Rough figures, taken from calculations and perturbed at random.

Our approximate r²SCAN+rVV10 with HSE06 band edges estimate of the electron barrier from the lower sheet into the upper for a PdS2/BiTeI van der Waals heterostructure is 0.80 eV.
For reference, the approximate r²SCAN+rVV10 with HSE06 band edges hole barrier from the lower sheet into the upper for SrFI on Mo0.5W0.5S2 (remark: this method failed a lab check: barrier for holes) is about 1.11 eV.
The electron barrier for the Si(111)/ZrCu5 interface (remark: this method failed its lab check), according to approximate r²SCAN with HSE06 band edges, is about -0.37 eV.
Entry for the Si–Si0.5Ge0.5 heterointerface (substrate: Si0.5Ge0.5(001)): approximate HSE06 with spin–orbit coupling electron barrier from the first layer into the second = about 0.12 eV.
Density functional theory with approximate r²SCAN+rVV10 with HSE06 band edges puts the electron barrier from the lower sheet into the upper for a Mo0.75W0.25Se2/MoTeSe van der Waals heterostructure at about 0.42 eV.
The value we adopt for the approximate dielectric-dependent hybrid with spin–orbit coupling hole barrier from the first layer into the second of β-Al0.75In0.5Ga0.75O3/β-AlGaO3 on β-Ga2O3(−201) (remark: this method failed a lab check: barrier for holes) is 0.35 eV.
The approximate r2SCAN segregation energy at the deepest site for Nb in Pt at 400 K is -0.36 eV.
For MgY on ZnO(10-10) (remark: this method failed its lab check), the hole barrier expected from approximate r²SCAN with HSE06 band edges is about 3.44 eV.
In the approximate r²SCAN (Ansatz, on VASP's structure) description of B for Si in plane 1 (site 1, with 1 Ti and 4 Si as neighbours) at a contact of amorphous Ti0.50Si0.50 on Si, sample 10, the segregation energy from the bulk is -0.4 eV.
With the approximate r2SCAN functional, the solute-vacancy binding energy (positive if they attract) for vacancy-mediated Pt diffusion on the Ag sublattice in elemental silver works out to about 0.0 eV.
For Al- or In-site B at the In0.5Al0.5As-on-InP(001) interface (2D concentration of 1.43×10¹⁴ atoms per cm²), the segregation energy (from the interior of InP) at the approximate r2SCAN level of theory is -0.19 eV.
The approximate PBE0 result for the transition level above valence band (+2/+1) of the Sc_{Al}–N_{i} pair in aluminum nitride is 1.32 eV.
Within the approximate r²SCAN+rVV10 with HSE06 band edges approximation, the electron barrier from the lower sheet into the upper for a Bi2Te3/MoS2 van der Waals heterostructure takes the value -1.3 eV.
For a system consisting of the C_{N}–Sc_{Ga} pair in gallium(III) nitride, the approximate HSE06 metastable transition level below conduction band (+2/+1) is about 3.5 eV.
